Estimated by a model fitted to DFT

surrogate r2SCAN+rVV10 gives a cubic Ca(100)/cubic C(100) junction (remark: this method failed a lab check: work of separation) a separation work of 3.48 J m-2. surrogate r2SCAN+rVV10 gives a hexagonal Nb3S4(10-10)/monoclinic MgV2O6(001) junction (remark: this method failed a lab check: work of separation) a separation work of 1.72 J m-2. surrogate r2SCAN+rVV10 predicts that a hexagonal CaAgAs(10-10)/PuBr3-type DyCl3(001) junction has a separation work of 0.75 J m-2. surrogate r2SCAN+rVV10 predicts that a cubic LaPt2(111)/tetragonal Hf2Ge(112) junction has a separation work of 3.32 J m-2. surrogate r2SCAN+rVV10 predicts that a cubic K2Se(110)/cubic ZnS(110) junction has a separation work of 0.67 J m-2. surrogate r2SCAN+rVV10 predicts that an orthorhombic CaTi2O4(001)/cubic SiC2N4(100) junction (remark: this method failed a lab check: work of separation) has a separation work of 2.01 J m-2. surrogate r2SCAN+rVV10 predicts that a CuAu-I-type MnPt(001)/tetragonal CoPt(100) junction has a separation work of 4.58 J m-2. surrogate r2SCAN+rVV10 predicts that a monoclinic CoGe(001)/rhombohedral PdCoO2(0001) junction has a separation work of 4.27 J m-2. surrogate r2SCAN+rVV10 predicts that a CuAu-type NbIr(101)/hexagonal Hf(0001) junction has a separation work of 4.79 J m-2. surrogate r2SCAN+rVV10 gives P-62m CaP(10-10) on Cmcm La3TaO7(001) a separation work of 1.45 J m-2. surrogate r2SCAN+rVV10 predicts that a CaF2-type NiSi2(110)/tetragonal Ta3B2(100) junction has a separation work of 3.56 J m-2. surrogate r2SCAN+rVV10 gives Fm-3m CoSi2(110) on Fm-3m MgO(100) (remark: this method failed a lab check: work of separation) a separation work of 0.63 J m-2. surrogate r2SCAN+rVV10 gives a body-centered cubic Na(110)/thortveitite-type In2Si2O7(010) junction (remark: this method failed a lab check: work of separation) a separation work of 2.32 J m-2. surrogate r2SCAN+rVV10 gives a hexagonal MoTe2(0001)/orthorhombic GeS(100) junction a separation work of 0.34 J m-2. surrogate r2SCAN+rVV10 gives P63/mmc Be(0001) on R-3m CaGa2As2(10-14) (remark: this method failed a lab check: work of separation) a separation work of 1.13 J m-2. surrogate r2SCAN+rVV10 gives Fm-3m VN(100) on I4/mmm SnF4(001) (remark: this method failed a lab check: work of separation) a separation work of 0.89 J m-2. surrogate r2SCAN+rVV10 predicts that a rhombohedral KSmS2(0001)/hexagonal Na3P(0001) junction has a separation work of 0.58 J m-2. surrogate r2SCAN+rVV10 gives a tetragonal TiGa3(112)/orthorhombic InPO4(010) junction (remark: this method failed a lab check: work of separation) a separation work of 1.28 J m-2. surrogate r2SCAN+rVV10 gives a columbite-type MgNb2O6(010)/tetragonal NiSi3P4(102) junction a separation work of 1.06 J m-2. surrogate r2SCAN+rVV10 gives an InSe(0001) [P6_3/mmc]/cubic BeS(111)B junction a separation work of 0.37 J m-2. surrogate r2SCAN+rVV10 gives a cubic PdCu3(110)/monoclinic ScNbO4(010) junction (remark: this method failed a lab check: work of separation) a separation work of 1.08 J m-2. surrogate r2SCAN+rVV10 predicts that a Cu3Au-type VIr3(100)/tetragonal TiAlN2(110) [rock salt (100)] junction has a separation work of 3.18 J m-2. surrogate r2SCAN+rVV10 gives a tetragonal Sn(110)/trigonal Ho2O2Se(0001) junction (remark: this method failed a lab check: work of separation) a separation work of 0.61 J m-2. surrogate r2SCAN+rVV10 predicts that an orthorhombic PdGe(111)/cubic Laves phase MgCu2(100) junction has a separation work of 2.4 J m-2. surrogate r2SCAN+rVV10 predicts that an orthorhombic IrGe(001)/tetragonal SrGa4(103) junction has a separation work of 2.13 J m-2. surrogate r2SCAN+rVV10 predicts that a rhombohedral B13C2(01-12)/cubic ZnGa2O4(111) junction (remark: this method failed a lab check: work of separation) has a separation work of 3.95 J m-2. surrogate r2SCAN+rVV10 gives Ga(010) on ScN(001) (rock salt structure) (remark: this method failed its lab check) an ideal work of separation (W_sep) of 0.92 J m-2. surrogate r2SCAN+rVV10 predicts that Pnma PtSi(101) on P4/mmm FePt(001) has a separation work of 3.69 J m-2. surrogate r2SCAN+rVV10 predicts that P42/mnm MoO2(100) on I4/mcm Cr5B3(101) has a separation work of 3.17 J m-2. surrogate r2SCAN+rVV10 predicts that Pm-3m LaCd(100) on P42/nmc HfO2(001) (remark: this method failed a lab check: work of separation) has a separation work of 1.69 J m-2. surrogate r2SCAN+rVV10 predicts that a L12-ordered CuAu3(111)/hexagonal MoS2(0001) junction (remark: this method failed a lab check: work of separation) has a separation work of 0.6 J m-2. surrogate r2SCAN+rVV10 gives a cubic CoGa(111)/hexagonal NiAs(10-10) junction a separation work of 2.91 J m-2.